These calculated values have been blurred a little, so none is exact

With approximate HSE06, we obtain for the Al_Hf-Mg_Hf complex in monoclinic HfO2 (remark: the host may rearrange around Al_Hf–Mg_Hf(0); the host may rearrange around Al_Hf–Mg_Hf(-1)) a transition level below conduction band (0/-1) of 4.81 eV. With approximate HSE06, we obtain for the Ge-on-Ga substitution immediately neighbouring the B_Ga substitutional defect in wurtzite GaN (space group P63mc) a binding energy (positive if they attract) (between neutral defects) of -0.77 eV. Calculations on the H_i defect adjacent to a single Cl atom replacing O in monoclinic ZrO2 with approximate HSE06 yield a +4/+2 ionization level above the VBM of 0.02 eV. Calculations on Hf on Al's site next to Y on Al's site in α-Al2O3 with approximate HSE06 (remark: some electrons of Hf_Al–Y_Al(-2) may be the host's own; some electrons of Hf_Al(-2) may be the host's own) yield a charge-conserving binding energy for Hf_Al(-2) + Y_Al(0) → Hf_Al–Y_Al(-2) of 1.3 eV.